Pt3Mn2 (R-3m) by ML-r2SCAN meta-GGA → ρλ along the worst axis 30.8 ×10⁻¹⁶ Ω m²